Machine-learning estimates, not calculations

ML-predicted HSE06 run on α-alumina (space group R-3c), Fe_i-La_Al complex (remark: shallow levels aren't counted) finished: (-/2-) level relative to the valence band maximum = 8.01 eV
surrogate HSE06 run on polar orthorhombic hafnium oxide (space group Pca21), Nb_Hf-F_O complex (remark: shallow levels aren't counted) finished: (3-/4-) level relative to the valence band maximum = 5.74 eV
ML-estimated HSE06 run on α-quartz SiO2 (space group P3221), F on O's site next to S on O's site (remark: shallow levels aren't counted) finished: (2+/+) level relative to the valence band maximum = 0.49 eV